The following values are all machine-learning estimates of the named functional's results, rather than calculations or measurements. Some random noise has been added.

Turning to the B_i defect at the interface of IrSn on Ge(001) (remark: an idealized interface), the surrogate r2SCAN interfacial dopant segregation energy amounts to -2.5 eV.
For a system consisting of the (Co_Ge + Co_Ge) complex in zinc-blende Si0.5Ge0.5 (modeled as an ordered alloy), the surrogate HSE06 complex binding energy (neutral defects, energy cost of separating the pair) is -0.25 eV.
We report the surrogate r2SCAN bulk-to-interface transfer energy (dopant energy at the best interface site minus that in the semiconductor) for the Rh2Ge/SiGe(001) heterointerface hosting interstitial H (remark: an idealized interface) as about -1.4 eV.
For Ga on a host lattice site at the buried interface of Hf5Ge3-covered Ge(111) (remark: an idealized interface), the interface segregation energy (referenced to the dopant inside the semiconductor, negative if the best interface site attracts it) at the surrogate r2SCAN level of theory is -0.54 eV.
Within surrogate r2SCAN, the minimum segregation energy (interface minus semiconductor interior, at the most favourable site) for the Sc_i defect at the plane of contact between Ti (hcp) and SiGe(001) (remark: an idealized interface) comes to about -2.65 eV.
As for interstitial Mn at the RhSi/Ge(001) interface (remark: an idealized interface), the minimum segregation energy (interface minus semiconductor interior, at the most favourable site) with surrogate r2SCAN comes out at about -2.11 eV.
The predicted solute segregation energy (energy with the dopant at its preferred interface site less that with it in the semiconductor) for Mn at an interstitial site where Eu (bcc) meets SiGe(001) (remark: an idealized interface), using surrogate r2SCAN, is -1.77 eV.
Entry for the complex formed by a vanadium dopant on a Ge site and a Mg dopant on a Ge site in zinc-blende SiGe (an ordered alloy): surrogate HSE06 binding energy (positive if they attract) (between neutral defects) = 1.74 eV.
When an Ag-for-Ge substitution paired with an interstitial Zr atom (Ag_Ge–Zr_i) in tetragonal germanium(IV) oxide is treated with surrogate HSE06, the pair binding energy for neutral defects (isolated defects minus complex) is 6.0 eV.
With surrogate HSE06, the binding energy (positive if they attract) (between neutral defects) for a defect pair of calcium incorporated on the silicon sublattice and a zirconium interstitial defect in sinoite (Si2N2O) is about 7.88 eV.
Here the binding energy (positive if they attract) (between neutral defects) for zirconium on the silicon site complexed with rhenium on the silicon site in zinc-blende Si0.5Ge0.5 (atomically ordered alloy) is given by surrogate HSE06 as 0.8 eV.
Entry for Zn substituting for Si at the interface of Mo on Si(110) (remark: an idealized interface): surrogate r2SCAN minimum segregation energy (interface minus semiconductor interior, at the most favourable site) = -1.87 eV.
